# Predictions of a model fitted to DFT (not first-principles results)

According to ML-r²SCAN, the (100) face of orthorhombic KH$_2$ (#61) (from the bulk band edges) has an IP of 4.27 eV.
At the ML-r2SCAN+U level, the (10-14) face of rhombohedral CsHgF$_3$ (#166) (from the bulk band edges) shows an IP of 6.66 eV.
At the ML-r²SCAN level, the (011) face of monoclinic K$_4$V$_2$S$_6$·4H$_2$O (#14) (from the bulk band edges) shows an IP of 4.38 eV.
At the ML-HSE level, the (10-1) face of monoclinic K$_2$Cu$_2$HfS$_4$ (#12) (from the bulk band edges) shows an IP of 4.23 eV.
At the ML-HSE level, the (10-14) face of rhombohedral BaSr$_2$PbF$_8$ (#166) (from the bulk band edges) shows an IP of 7.40 eV.
At the ML-r2SCAN+rVV10 level, the (011) face of orthorhombic BaLuAgSeS$_2$ (#63) (from the bulk band edges) shows an IP of 5.47 eV.
According to ML-HSE, the (001) face of triclinic Zn$_8$Ti$_7$SnN$_{16}$ (#1) (from the bulk band edges) has an IP of 5.74 eV.
According to ML-r2SCAN+rVV10, the (110) face of orthorhombic GeS$_4$ (#43) (from the bulk band edges) has an IP of 6.22 eV.